Estimates, from a fitted model

# ML-estimated energy gap [electron volts]; ML-estimated high-frequency dielectric constant; ML-estimated bulk modulus [GPa]
Hg2N3Os | 0.88, 12.2, 104
InP0.9As0.1S4 | 3.20, 5.3, 24.2
Ge0.05PbS3Si0.95 | 2.56, 6.6, 31.3
BaSe11Ta2V2 | 0.38, 10.6, 35.9
Tb4AlSbS9 | 2.22, 6.8, 66
rubidium mercury chloride (Rb2Hg3Cl8) | 3.83, 3.06, 15.8
CdSe0.08S0.92 | 2.30, 5.3, 60
indium aluminum arsenide (In0.2Al0.8As) | 2.15, 8.6, 71